Read every value below as a machine-learned estimate of what the stated method would give, not as a calculation or measurement. Some random noise has been added.

ML-estimated DFT (r2SCAN) segregation energy (negative when the best interface site is more stable than a site inside the semiconductor) for an extra Au atom between lattice sites at an interface site in the ScNiSi/Si (111) stack (remark: an idealized interface): -0.9 eV.
Result for the V/SiGe (110) interface with an extra vanadium atom between lattice sites (remark: an idealized interface), ML-estimated DFT (r2SCAN) level, interfacial segregation energy (energy at the preferred interface site, taking the semiconductor interior as zero): about -2.3 eV.
The interface segregation energy (referenced to the dopant inside the semiconductor, negative if the best interface site attracts it) for one Au atom in an interstitial position at the boundary between Si (100) and a film of Mo₃Ge (A15) (remark: an idealized interface), according to ML-estimated DFT (r2SCAN), is about -2.6 eV.
If ML-estimated DFT (r2SCAN) is used for an interface between Ti₂Pd and SiGe (100) containing Sb on the Si sublattice (remark: an idealized interface), the resulting interface segregation energy (referenced to the dopant inside the semiconductor, negative if the best interface site attracts it) is -1.44 eV.
Next is an interstitial Mn atom where Zr₃Si₂ meets Ge (110) (remark: an idealized interface), where ML-estimated DFT (r2SCAN) puts the interface segregation energy at -2.59 eV.
We consider a substitutional C atom at an interface site in the Y₅Si₃/Ge (100) stack (remark: an idealized interface), for which the ML-estimated DFT (r2SCAN) minimum segregation energy (interface minus semiconductor interior, at the most favourable site) is about -0.9 eV.
We consider Cl at an interstitial site in the interfacial region of Ca (fcc)/SiGe (100) (remark: an idealized interface), for which the ML-estimated DFT (r2SCAN) segregation energy (negative when the best interface site is more stable than a site inside the semiconductor) is about -6.9 eV.
